Machine-learning estimates, not calculations

With surrogate r2SCAN+rVV10, we obtain for orthorhombic PtGe(001)/tetragonal AgAlTe2(101) (remark: this method failed a lab check: work of separation) a work per unit area to separate the interface into two free surfaces of 1.02 J/m². Calculations on P21/c Pd7Se2(10-1) on Fm-3m LiCl(100) with surrogate r2SCAN+rVV10 (remark: this method failed a lab check: work of separation) yield a work per unit area to separate the interface into two free surfaces of 0.54 J/m².